formula & symmetry & system & functional & remark & result \\
\hline
AlYAs2 & Pmc21 & - & ML-r2SCAN & - & optical dielectric constant calculated with r2SCAN 11.1 \\
non-crystalline S43Ge18Se29Te10 & - & - & ML-r2SCAN+D3 & a learned potential made the glass & estimated electronic gap not counting tail states 1.80 eV \\
CdS0.875Te0.125/Cd0.125Mg0.875S0.4375Te0.5625 heterojunction, pseudomorphic on GaAs(001) & - & - & ML-HSE06 with spin–orbit coupling & this method failed a lab check & ΔE_c (Cd0.125Mg0.875S0.4375Te0.5625 relative to CdS0.875Te0.125) 1.05 eV \\
Al2ZrB28 & P1 & Si substituting for B, optimal growth conditions for forming the defect & ML-r2SCAN with HSE06 band edges & further charges may be stable & formation energy with the Fermi level at midgap 1.52 eV \\